ML estimates for real and hypothetical materials

Calculations on a-Al<sub>0.53</sub>B<sub>0.26</sub>Si<sub>0.11</sub>Ca<sub>0.1</sub>O<sub>1.505</sub> with ML-r²SCAN+rVV10 (remark: a learned potential made the glass) yield a formation energy per atom of -3.04 eV/atom.
Calculations on Mg migration by the vacancy mechanism in Mg2Ti3O8 (C2/m) (charge: 2, path: the easiest) with ML-HSE06 on a learned potential's paths yield a migration barrier of 0.96 eV.
With ML-r²SCAN, we obtain for YN (P63/mmc) a compression modulus of 136 GPa.
With ML-r²SCAN+U, we obtain for Ni2MnGeO6 (P1) (remark: without LO-TO splitting) an ω<sub>max</sub>(Γ) of 699 cm⁻¹.
With ML-r²SCAN with HSE06's shift, we obtain for a-Hf<sub>43</sub>Nb<sub>21</sub>Se<sub>36</sub> (remark: a learned potential made the glass; this method failed a lab check) an estimated Tauc bandgap E<sub>g</sub> of 2.59 eV.
Calculations on orthorhombic GaO<sub>2</sub>H(100) on a tetragonal BaZrN<sub>2</sub>(001) substrate with ML-r²SCAN+rVV10 (remark: this method failed a lab check) yield a work of separation W<sub>sep</sub> of 0.56 J/m^2.
Calculations on a (112)-oriented surface of K<sub>2</sub>NaGaP<sub>2</sub> (Ibam) with ML-r²SCAN yield a ΔE_H* (r2SCAN) of 0.22 eV.
With ML-HSE06, we obtain for C9H7IO2 (P21) an estimated bandgap energy of 3.83 eV.
Calculations on a native titanium interstitial in Ti<sub>3</sub>RuO<sub>8</sub> (P-1) with ML-r²SCAN with HSE06 band edges (remark: further charges may be stable) yield a (0/1-) acceptor level above the valence band of 1.85 eV.
With ML-r²SCAN+rVV10, we obtain for orthorhombic BiTaO<sub>4</sub>(010) on a trigonal BaMg<sub>2</sub>Sb<sub>2</sub>(0001) substrate (remark: this method failed a lab check) a work of separation W<sub>sep</sub> of 1.08 J/m^2.
With ML-r²SCAN, we obtain for Ca3Ag4Si4 (Immm) an unscreened plasma frequency of 4.20 eV.
Calculations on Sb<sub>2</sub>SSe<sub>2</sub> (R-3m) with ML-HSE06 with spin-orbit coupling yield an estimated bandgap energy of 0.26 eV.